ML-r²SCAN+rVV10 gives amorphous Si60Fe31Ca9 oxide (remark: a learned potential made the glass) a modulus of elasticity of 65 GPa.

ML-r²SCAN gives amorphous Fe68B27Hf5 alloy (remark: a learned potential made the glass; the modulus is about 15% above a fully relaxed glass's) a modulus of elasticity of 187 GPa.

ML-r²SCAN+rVV10 gives amorphous Al43Ge41Si16 oxide (remark: a learned potential made the glass) a modulus of elasticity of 85 GPa.

ML-r²SCAN+rVV10 predicts that amorphous Si56Al16Zr16Bi12 oxide (remark: a learned potential made the glass) has a modulus of elasticity of 71 GPa.

ML-r²SCAN+rVV10 gives amorphous Si66Ca23Au11 oxynitride with 44% N (remark: a learned potential made the glass) a modulus of elasticity of 113 GPa.

ML-r²SCAN+rVV10 predicts that amorphous 45.5HfO2–13.6Sc2O3–27.3TeO2–13.6BaO (mol%) (remark: a learned potential made the glass) has a modulus of elasticity of 84 GPa.

ML-r²SCAN+rVV10 gives amorphous 73Al2O3–27B2O3 (mol%) (remark: a learned potential made the glass) a modulus of elasticity of 131 GPa.

ML-r²SCAN+rVV10 predicts that amorphous Zr87Co13 oxide (remark: a learned potential made the glass) has a modulus of elasticity of 136 GPa.

ML-r²SCAN predicts that amorphous Fe39Ti33Al18Zr10 alloy (remark: a learned potential made the glass; the modulus is about 15% above a fully relaxed glass's) has a modulus of elasticity of 109 GPa.

ML-r²SCAN+rVV10 predicts that amorphous Sn57Al26Cu17 oxide (remark: a learned potential made the glass) has a modulus of elasticity of 132 GPa.

ML-r²SCAN+rVV10 gives amorphous 37Ga2O3–63TiO2 (mol%) (remark: a learned potential made the glass) a modulus of elasticity of 113 GPa.

ML-r²SCAN+rVV10 gives a-Si0.5B0.34Al0.16O0.751N0.666 (remark: a learned potential made the glass) a modulus of elasticity of 128 GPa.

ML-r²SCAN gives amorphous Fe70Co26B4 alloy (remark: a learned potential made the glass; the modulus is about 15% above a fully relaxed glass's) a modulus of elasticity of 155 GPa.

ML-r²SCAN+rVV10 predicts that amorphous 43.4Al2O3–20.5B2O3–36.1ZrO2 (mol%) (remark: a learned potential made the glass) has a modulus of elasticity of 124 GPa.

ML-r²SCAN+rVV10 predicts that amorphous Si64Ni30B6 oxide (remark: a learned potential made the glass) has a modulus of elasticity of 63 GPa.

ML-r²SCAN+rVV10 gives amorphous Sn39Si33In18Ga10 oxide (remark: a learned potential made the glass) a modulus of elasticity of 96 GPa.